Every entry in this file is a machine-learned estimate of what the listed functional would return, not a calculated or measured result. Some random noise has been added.

Next is one Mn atom in place of a host Sn atom and one P atom in place of a host O atom side by side in rutile SnO2, where ML-HSE06 puts the pair stabilization energy (energy saved by combining two neutral defects into a neutral complex) at 1.77 eV.
In ML-HSE06, the binding energy associated with an interstitial Ag atom adjacent to Se occupying one O site in Al2O3 (R-3c) (remark: all defects neutral) is 0.33 eV.
In this work, the pair dissociation energy (energy needed to split the neutral pair into isolated neutral defects) for ZnSe (F-43m) with substitutional Ba on the Zn site sitting right next to one Ge atom in place of a host Zn atom at the ML-HSE06 level is about 0.5 eV.
If you need the pair dissociation energy (energy needed to split the neutral pair into isolated neutral defects) for the Cr_i defect paired with one Ag atom in place of a host Zr atom at nearest-neighbour distance in monoclinic ZrO2, ML-HSE06 gives 6.40 eV.
Within the ML-HSE06 approximation, the pair binding energy for a single As atom replacing P and an interstitial B atom in adjacent positions in the zinc-blende InP lattice (remark: all defects neutral) takes the value 0.3 eV.
For the pair binding energy (neutral charge states, negative if unbound) of an interstitial Au atom adjacent to one Na atom in an interstitial position in GeO2 (P42/mnm), ML-HSE06 yields 2.2 eV.
Our ML-HSE06 estimate of the neutral binding energy (referenced to the two isolated neutral defects, positive if pairing is favoured) for interstitial Ag paired with substitutional La on the Ti site at nearest-neighbour distance in rutile TiO2 is 2.7 eV.
The ML-HSE06 result for the binding energy of the Pd interstitial directly beside La substituting for Ga in wurtzite GaN (remark: all defects neutral) is 0.8 eV.
For a single Mg atom replacing La paired with a single Cl atom replacing O at nearest-neighbour distance in rhombohedral LaAlO3, the binding energy (energy released when two neutral defects form a neutral pair) expected from ML-HSE06 is 5.2 eV.
